orthorhombic Hf2O5Ti (space group Cmcm, no. 63) by ML-r²SCAN+U → vib. free energy (600 K) -51 meV per atom
Zr2In (space group I4/mcm) by ML-r²SCAN → vib. free energy (600 K) -187 meV per atom
rhombohedral Ca3WO6 (tricalcium tungstate) (space group R-3, no. 148) by ML-r²SCAN → vib. free energy (600 K) -47 meV per atom
orthorhombic AgBiSSe2Sr (space group Cmcm, no. 63) by ML-r²SCAN → vib. free energy (600 K) -227 meV per atom
rhombohedral Ca5O12Pd3 (space group R-3c, no. 167) by ML-r²SCAN → vib. free energy (600 K) -52 meV per atom
orthorhombic AuBiKRb (space group Pbcm, no. 57) by ML-r²SCAN+rVV10 → vib. free energy (600 K) -292 meV per atom
triclinic GeO12Sr4Zr3 (space group P-1, no. 2) by ML-r²SCAN → vib. free energy (600 K) -69 meV per atom
cubic CdSe (cadmium selenide) (space group F-43m, no. 216) by ML-r²SCAN+rVV10 → vib. free energy (600 K) -219 meV per atom